Machine-learning estimates, not calculations

Within estimated HSE06, a C_i interstitial next to a Ni_i interstitial in monoclinic ZrO2 is found to have a binding energy when E_F lies at the conduction band's bottom of 0.69 eV. Within ML-estimated HSE06, one S atom in place of a host O atom in the first coordination shell of the Sn-on-Si substitution in Si2N2O in Cmc21 is found to have a binding energy in the neutral charge state of 0.54 eV. The O_Hf substitutional defect and In substituting for Hf side by side in HfO2 in Pca21 was studied in estimated HSE06, where its binding energy (positive if they attract) (between neutral defects) equals 1.26 eV. Within ML-HSE06, a complex of La substituting for Al and a K atom at an interstitial site in alpha-Al2O3 in R-3c is found to have a binding energy (positive if they attract) (La_Al(0) + K_i(+1) → La_Al–K_i(+1)) of 0.25 eV. Within ML-predicted HSE06, the Ba-on-Mo substitution adjacent to a single Lu atom replacing Mo in bulk 2H-MoS2 is found to have a binding energy (Fermi level at the valence band's top) of 0.96 eV. One Se atom in place of a host S atom directly beside a vacancy left by a missing W atom in bulk 2H-WS2 was studied in estimated HSE06, where its energy gain upon Se_S(0) + v_W(0) → Se_S–v_W(0) equals 0.19 eV. B on Ti's site next to interstitial N in rutile (TiO2) was studied in ML-HSE06, where its binding energy (positive if they attract) (B_Ti(0) + N_i(+3) → B_Ti–N_i(+3)) equals 1.96 eV. Substitutional Zr on the C site and C at an interstitial site side by side in C in Fd-3m was studied in ML-estimated HSE06, where its binding energy (Fermi level at the conduction band's bottom) equals 3.81 eV. Within surrogate HSE06, the Ga_Si-N_i pair in alpha-quartz SiO2 in P3221 is found to have a binding energy (positive if they attract) (Fermi level at mid-gap) of 0.54 eV. A complex of Ge on the Zr site and Mn on the Hf site in HfZrO4 in Pc (an ordered alloy) was studied in ML-estimated HSE06, where its neutral-state association energy equals 0.17 eV. Within ML-HSE06, As in place of one Si atom paired with a Te atom occupying a C site in 4H-SiC is found to have a binding energy in the neutral charge state of 0.55 eV. Within ML-estimated HSE06, the S-on-N substitution in the first coordination shell of S at a site normally held by N in β-Si3N4 is found to have a defect-pair binding energy for S_N(+1) + S_N(+1) → S_N–S_N(+2) of -0.56 eV. Within ML-estimated HSE06, the La_Ga-O_i pair in InGaZnO4 in P2/m (an ordered alloy) is found to have a neutral complex dissociation energy of 0.27 eV. Within ML-predicted HSE06, nitrogen on the oxygen site beside an aluminum atom occupying a zinc site in wurtzite ZnO in P63mc is found to have a fixed-charge binding energy (q = 0) of 0.85 eV. Within ML-estimated HSE06, Nb on Ga's site next to Si on Ga's site in wurtzite GaN is found to have a complex binding energy, Nb_Ga(+1) + Si_Ga(+1) → Nb_Ga–Si_Ga(+2) of -0.35 eV. The 1NN complex of Li on the La sublattice with a single Li interstitial in rhombohedral LaAlO3 was studied in ML-HSE06, where its binding energy with the Fermi level at the valence band's top equals 0.69 eV. Within surrogate HSE06, Zr on the Ga site next to the P vacancy in zinc-blende GaP is found to have an association energy for Zr_Ga(+1) + v_P(-1) → Zr_Ga–v_P(0) of 1.32 eV. Within ML-predicted HSE06, a vacancy of Si next to interstitial Li in SiGe, ordered as zinc blende (the real alloy is random) is found to have a binding energy (positive if they attract) (v_Si(-2) + Li_i(+1) → v_Si–Li_i(-1)) of 1.28 eV. Cd substituting for Y as a nearest neighbour of an extra H atom between lattice sites in cubic Y2O3 in Ia-3 was studied in estimated HSE06, where its charge-conserving binding energy for Cd_Y(+1) + H_i(+1) → Cd_Y–H_i(+2) equals 0.12 eV. C replacing a La atom paired with a Co interstitial in hexagonal La2O3 was studied in ML-HSE06, where its energy lowering upon pairing, C_La(+1) + Co_i(+3) → C_La–Co_i(+4) equals 0.97 eV. Mg on Al's site next to interstitial Na in zinc-blende AlAs in F-43m was studied in ML-HSE06, where its binding energy associated with Mg_Al(-1) + Na_i(+1) → Mg_Al–Na_i(0) equals 0.51 eV. The Si_Ga-Si_Ga pair in beta-Ga2O3 in C2/m was studied in ML-estimated HSE06, where its Fermi-level-dependent binding energy at the host's own trapped hole's level equals -0.3 eV. Within ML-predicted HSE06, a complex of an In_Ge substitution and an O atom occupying a Ge site in α-quartz GeO2 is found to have a binding energy associated with In_Ge(0) + O_Ge(+2) → In_Ge–O_Ge(+2) of 1.29 eV. Within ML-predicted HSE06, a nearest-neighbor pair of a Re atom occupying a Ga site and As in place of one Ga atom in zinc-blende GaAs is found to have a binding energy of the complex formed via As_Ga(+1) + Re_Ga(+1) → As_Ga–Re_Ga(+2) of 0.12 eV. A complex of Se in place of one P atom and Si in place of one P atom in zinc-blende InP was studied in surrogate HSE06, where its energy released by the reaction Se_P(+1) + Si_P(-1) → Se_P–Si_P(0) equals 0.25 eV. A nearest-neighbor pair of a Ti_Al substitution and substitutional As on the N sublattice in wurtzite AlN was studied in surrogate HSE06, where its binding energy of the neutral pair equals 0.49 eV. A nearest-neighbor pair of a K interstitial and a Be atom occupying a Mg site in MgO in Fm-3m was studied in surrogate HSE06, where its binding energy for all-neutral constituents equals 1.33 eV. Within surrogate HSE06, the Cr interstitial as a nearest neighbour of an interstitial Ni atom in diamond cubic Si in Fd-3m is found to have a binding energy (positive if they attract) (Cr_i(+1) + Ni_i(0) → Cr_i–Ni_i(+1)) of 0.22 eV.